Estimates for ideal, clean interfaces

ML-predicted r²SCAN+rVV10 run on TaNi₃ (010)/LaN (100) interface (remark: this method failed a lab check: work of separation) finished: ideal work of separation (W_sep) = 2.5 J m⁻²